Machine-learning estimates, not calculations

Formula  Theory  Remark  Work of separation [J/m²]
Pm-3m FeCo(110) on Cc Ga2Se3(010)  surrogate r²SCAN+rVV10  this method failed a lab check: work of separation  1.59
cubic BN(110) with a TiSi(110) overlayer  surrogate r²SCAN+rVV10  this method failed a lab check: work of separation  1.69
LiGa(111) with a Hf5Si3(0001) overlayer  surrogate r²SCAN+rVV10  -  2.88
Pt2Si(101) with a PtSi(101) overlayer  surrogate r²SCAN+rVV10  -  2.6
MgCl2(0001) with a Rb2Se(111) overlayer  surrogate r²SCAN+rVV10  -  0.15
I4/mmm Ba2ZrS4(001) on P63mc CuI(11-20)  surrogate r²SCAN+rVV10  -  0.71
cubic C(111) with a MgTe(10-10) overlayer  surrogate r²SCAN+rVV10  -  1.54
Na(100) with a NbAu2(11-20) overlayer  surrogate r²SCAN+rVV10  -  1.62
GeSe(100) with a PrMg(100) overlayer  surrogate r²SCAN+rVV10  this method failed a lab check: work of separation  2.18
KYS2(10-14) with a Ta(110) overlayer  surrogate r²SCAN+rVV10  this method failed a lab check: work of separation  1.29
CuPd(110) on LiNbO3(11−20) (lithium niobate structure)  surrogate r²SCAN+rVV10  this method failed a lab check: a work of adhesion's change between two substrates  0.94
Fm-3m RbCl(100) on C2/m In2Ge2O7(010)  surrogate r²SCAN+rVV10  -  0.73
hexagonal NbN(10-10) with a ScPt3(100) overlayer  surrogate r²SCAN+rVV10  -  3.41
Pb(110) with a Nb3Si2(100) overlayer  surrogate r²SCAN+rVV10  -  2.12
Fm-3m AgBr(100) on Pm-3m UO3(100)  surrogate r²SCAN+rVV10  -  0.47
BAs(110) with a Rb2PtCl6(100) overlayer  surrogate r²SCAN+rVV10  -  0.19